Machine-learning estimates, not calculations

When Pr₂O₂Se (0001) (P3̄m1) grown on CdS (101̄0) (P6₃mc) is calculated with ML-r2SCAN+rVV10, the work of separation is 0.9 J/m^2.
We ran ML-r2SCAN+rVV10 on Tl₂PtCl₆ (100) (Fm3̄m) grown on MgWO₄ (110) (P2/c) and found that its work of separation is 0.2 J/m^2.
We ran ML-r2SCAN+rVV10 on ZrS₃ (001) (P2₁/m) grown on BaAl₂O₄ (0001) (P6₃22) and found that its work of separation is 0.4 J/m^2.
When P-3m1 PtSe2(0001) on Fm-3m ThN(111) is calculated with ML-r2SCAN+rVV10, the work of separation is 2.9 J/m^2.